A fitted model's guesses (not simulated directly)

Formula	Method	ΔG_seg at grain boundaries [eV]
Cu(Mg) alloy at 900 K	ML-r2SCAN	-0.4
Ni(Ta) alloy at 800 K	ML-r2SCAN	-0.5
Pt(S) alloy at 900 K	ML-r2SCAN	-1.1
Co(Y) alloy at 700 K	ML-r2SCAN	-1.5